Estimated by a model fitted to DFT

film of P63/mmc Ti2InN(0001) on Fm-3m LiBr(100) by ML-r²SCAN+rVV10 (remark: this method failed a lab check: work of separation) => ideal work of separation 0.81 J m⁻²
film of Fm-3m LaMg3(100) on Pm-3n W(111) by ML-r²SCAN+rVV10 => ideal work of separation 3.39 J m⁻²
film of Na(110) on TiSi-terminated Ti5Si3(10−11) by ML-r²SCAN+rVV10 (remark: this method has passed no lab check, and failed one on pairs that react) => ideal work of separation 1.18 J m⁻²
film of Im-3m Ta(110) on P42/mnm RuO2(100) by ML-r²SCAN+rVV10 => ideal work of separation 5.36 J m⁻²